Estimates, from a fitted model

Columns: ML-estimated band gap [eV]; ML-estimated incompressibility [GPa]; ML-estimated Debye temperature [kelvin]
Rb2MgSi0.18Ge2.82Se8: 2.19 20 172
CuInSe0.6S1.4: 1.31 63 254
Ni0.3Co0.7H2O2: 3.22 63 472
rubidium sodium zinc oxide RbNaZnO2: 3.53 55 318
Cr2Ce5S9Cl3: 1.51 65 283
AsBrO: 3.47 16 171
CsYSiSe4: 2.74 22 173
LaBa3As3O12: 5.02 77 341
K0.15LiAg2.85O2: 1.76 65 211
aluminum gallium oxide Al1.41Ga0.59O3: 7.17 220 818
Te0.8O0.2 (No. 152): 0.75 22 161
SbH12C6S2Cl3: 3.46 10 202
Y2Si2Se2O5: 3.77 90 358
hafnium tantalum nitride HfTaN3: 1.70 260 472
titanium vanadium cobalt oxide TiV2CoO8: 1.58 100 474
sodium europium sulfide NaEuS3: 1.48 38 230